Machine-learning estimates, not calculations

According to ML-estimated r2SCAN+rVV10, the cubic ThRh₃(100)/orthorhombic strontium stannate (101) interface (remark: this method failed a lab check: work of separation) has a work of separation W_sep of 3.51 J/m^2. At the ML-estimated r2SCAN+rVV10 level, Fm-3m LaS(100) on Pm-3m Pd3Sn(111) shows a work of separation W_sep of 1.98 J/m^2. At the ML-estimated r2SCAN+rVV10 level, Be(0001) on WO2(111) (tugarinovite structure) (remark: this method has passed no lab check, and failed one on pairs that react) shows a work of separation W_sep of 1.68 J/m^2. According to ML-estimated r2SCAN+rVV10, the hexagonal Zr₅Si₃(10-10)/cubic praseodymium dihydride (110) interface has a work of separation W_sep of 2.26 J/m^2. At the ML-estimated r2SCAN+rVV10 level, the tetragonal molybdenum monoboride (001)/cubic barium fluoride (111) interface (remark: this method failed a lab check: work of separation) shows a work of separation W_sep of 0.68 J/m^2. At the ML-estimated r2SCAN+rVV10 level, the cubic holmium monotelluride (100)/cubic iridium(111) interface shows a work of separation W_sep of 2.83 J/m^2. At the ML-estimated r2SCAN+rVV10 level, the cubic lithium(110)/orthorhombic SrSn(010) interface shows a work of separation W_sep of 0.73 J/m^2. According to ML-estimated r2SCAN+rVV10, the orthorhombic titanium digermanide (111)/rhombohedral trinickel diselenide (11-20) interface has a work of separation W_sep of 2.71 J/m^2. At the ML-estimated r2SCAN+rVV10 level, the hexagonal zirconium monotelluride (11-20)/tetragonal molybdenum disilicide (001) interface shows a work of separation W_sep of 2.07 J/m^2. According to ML-estimated r2SCAN+rVV10, the hexagonal cadmium(10-10)/tungsten(110) (Im-3m) interface has a work of separation W_sep of 2.91 J/m^2. At the ML-estimated r2SCAN+rVV10 level, the cubic LiGa(111)/cubic zinc telluride (111)A interface (remark: this method failed a lab check: work of separation) shows a work of separation W_sep of 0.99 J/m^2. At the ML-estimated r2SCAN+rVV10 level, the rhombohedral antimony telluride (0001)/cubic aluminum antimonide (111)A interface shows a work of separation W_sep of 0.55 J/m^2. At the ML-estimated r2SCAN+rVV10 level, P6222 CrSi2(10-10) on Pnma LaGaO3(001) shows a work of separation W_sep of 1.82 J/m^2. At the ML-estimated r2SCAN+rVV10 level, the orthorhombic chromium monoboride (010)/monoclinic molybdenum dioxide (010) interface shows a work of separation W_sep of 3.02 J/m^2. According to ML-estimated r2SCAN+rVV10, the hexagonal magnesium(10-10)/cubic niobium(111) interface has a work of separation W_sep of 2.52 J/m^2. According to ML-estimated r2SCAN+rVV10, the trigonal tin disulfide (0001)/rhombohedral bismuth selenide (0001) interface has a work of separation W_sep of 0.21 J/m^2.